At the ML-r²SCAN+rVV10 level, P6/mmm LaCu2(0001) on R-3m KPrTe2(10-14) (remark: this method failed a lab check) shows a W_sep of 1.05 J/m².